Approximate values: calculated results with some random noise added.

For P63/mmc WSe2(0001) on Fd-3m MgAl2O4(111), approximate r²SCAN+rVV10 with HSE06 band edges gives the valence band offset of WSe<sub>2</sub> with respect to MgAl<sub>2</sub>O<sub>4</sub> as 1.05 eV.
The approximate r²SCAN change in the band offsets of In<sub>0.5</sub>Al<sub>0.5</sub>P relative to In<sub>0.5</sub>Ga<sub>0.5</sub>P for the In<sub>0.5</sub>Al<sub>0.5</sub>P/In<sub>0.5</sub>Ga<sub>0.5</sub>P(001) heterostructure with an interfacial P atom replaced by Bi (0.78×10¹⁴/cm²) is about 0.01 eV.
The approximate HSE06 result for the metastable charge-state transition level (0/-) referenced to the VBM of a carbon–nitrogen defect pair (C<sub>O</sub>–N<sub>O</sub>) in m-hafnium oxide (remark: a level of C_O–N_O may be missing) is 3.87 eV.
In the approximate HSE06 description of a bismuth–nitrogen defect pair (Bi<sub>Ge</sub>–N<sub>Ge</sub>) in germanium, the association energy (> 0 is attractive) for neutral defects is about 1.73 eV.
According to approximate r²SCAN (Ansatz, unrelaxed), the segregation energy with respect to a bulk site for the S-for-Ge substitution at plane 4, site 5 (1 Ge + 3 Si coordination) in wide sample 3 of the a-Ti<sub>0.50</sub>(Si,Ge)0.50-on-Si<sub>0.5</sub>Ge<sub>0.5</sub> contact equals -0.7 eV.
For the Ge/Si(111) heterojunction with O incorporated interstitially at the interface (1.95×10¹⁴/cm²), the approximate r²SCAN partitioning energy (bulk Ge minus bulk Si) is 1.43 eV.
For the dopant energy in bulk Ge relative to bulk Si<sub>0.25</sub>Ge<sub>0.75</sub> of Cu as an interstitial at the interface of Ge on Si0.25Ge0.75(001) (1.59×10¹⁴ per cm²) (remark: another sort of site lies lower; the alloy is an ordered stand-in), approximate r²SCAN yields 0.34 eV.
For a system consisting of In(101) on Sr-ended SrHfO3(101) (orthorhombic perovskite structure) (remark: this method failed a lab check: a work of adhesion's change between two substrates), the approximate r²SCAN+rVV10 separation work is 0.29 J m-2.
Approximate r²SCAN+rVV10 with HSE06 band edges predicts the conduction band offset of InSe with respect to PtSSe for the 2D heterostructure InSe/PtSSe to be about 0.33 eV.
With approximate HSE06, the charge-state transition level (+/-) referenced to the VBM for a silicon–hydrogen defect pair (Si<sub>Hf</sub>–H<sub>i</sub>) in ordered Hf<sub>0.5</sub>Zr<sub>0.5</sub>O<sub>2</sub> (Pc, #7, ordered alloy phase) is 3.72 eV.
If approximate HSE06 is used for a tin–chromium defect pair (Sn<sub>Si</sub>–Cr<sub>i</sub>) in silicon, the resulting association energy (> 0 is attractive) for neutral defects is 0.77 eV.
The 3D migration barrier for zirconium hopping between interstitial positions in wurtzite beryllium oxide (P6<sub>3</sub>mc, #186, +4 charge state) (remark: In r2SCAN a form with the displaced host atom further from the guest, or the host further rearranged, lies up to 0.1 eV below the lowest compact form), according to approximate HSE06, is 1.74 eV.
